Machine-learning estimates, not calculations

ruthenium dioxide (100) (P4_2/mnm) on a lead sulfide (100) (Fm-3m) substrate was studied in ML-predicted r2SCAN+rVV10 (remark: this method failed a lab check: work of separation), where its work of separation equals 0.58 J/m².
Fd-3m MgIn2S4(100) on Fm-3m NaCl(100) was studied in ML-predicted r2SCAN+rVV10, where its work of separation equals 0.25 J/m².
Pm-3m Ti3AlN(111) on Cmcm YGe3(001) was studied in ML-predicted r2SCAN+rVV10, where its work of separation equals 2.86 J/m².
Ta5B6(010) (Cmmm) on a Sc5Si3(10-10) (P6_3/mcm) substrate was studied in ML-predicted r2SCAN+rVV10, where its work of separation equals 4.18 J/m².
Cu3Au(110) (Pm-3m) on a VRh3(111) (Pm-3m) substrate was studied in ML-predicted r2SCAN+rVV10, where its work of separation equals 3.47 J/m².
tantalum nitride (11-20) (P-6m2) on a Ta5Ge3(101) (I4/mcm) substrate was studied in ML-predicted r2SCAN+rVV10, where its work of separation equals 4.56 J/m².
Im-3m W(110) on I4/mcm Hf2Si(211) was studied in ML-predicted r2SCAN+rVV10, where its work of separation equals 5.17 J/m².
LaPd3(100) (Pm-3m) on a titanium disilicide (111) (Fddd) substrate was studied in ML-predicted r2SCAN+rVV10, where its work of separation equals 3.56 J/m².
polonium(100) (Pm-3m) on a gadolinium tantalate (001) (P2/c) substrate was studied in ML-predicted r2SCAN+rVV10 (remark: this method failed a lab check: work of separation), where its work of separation equals 0.33 J/m².
Within ML-predicted r2SCAN+rVV10, barium oxide (100) (Fm-3m) on a copper tantalum selenide (110) (P-43m) substrate is found to have a work of separation of 0.8 J/m².
Within ML-predicted r2SCAN+rVV10, scandium monosulfide (100) (Fm-3m) on a ThGe(100) (Fm-3m) substrate is found to have a work of separation of 1.12 J/m².
nickel subsulfide (10-11) (R32) on a lanthanum disilicate (001) (P2_1/c) substrate was studied in ML-predicted r2SCAN+rVV10 (remark: this method failed a lab check: work of separation), where its work of separation equals 0.74 J/m².